| Formula | Symmetry | System | Functional | Formation energy [eV] |
|---|---|---|---|---|
| ZrTi3O8 | C222 | neutral O vacancy, O-rich | ML-r2SCAN | 5.20 |
| ScPO4 | Imma | neutral P vacancy, P-rich | ML-r2SCAN | 12.78 |
| TiSiO4 | I41/a | neutral O vacancy, O-rich | ML-r2SCAN | 5.26 |
| Au3Sn | Pm-3m | neutral Au vacancy, Au-rich | ML-r2SCAN | -0.03 |